Surrogate-model predictions

| compound | symmetry | system | functional | migration barrier [eV] |
|---|---|---|---|---|
| InP | F-43m | Mo migration by the vacancy mechanism, zinc-blende, on In's site, paired with a vacancy of In, charge 0 | surrogate DFT-r2SCAN | 2.03 |
| LiTaO3 | R3c | Te migration by the vacancy mechanism, rhombohedral, on O's site, paired with a vacancy of O, charge 0 | ML-predicted DFT-r2SCAN | 3.45 |
| ordered ferroelectric HZO | - | N diffusing interstitially, q=-1 | ML-predicted DFT-r2SCAN | 0.89 |
| CoSi2 | Fm-3m | Mg migration by the vacancy mechanism, fluorite-type, on Si's site, paired with a vacancy of Si | estimated DFT-r2SCAN | 1.97 |